{"formula": "Fr3LiCl4", "sg": "Cmmm", "xc": "ML-r2SCAN+rVV10", "conduction-band effective mass [m_e]": 0.38}
{"formula": "BL Sn3Te2", "xc": "ML-r2SCAN+rVV10", "remark": "this method failed a lab check", "reversible work of separation per unit interface area [J m-2]": 0.377}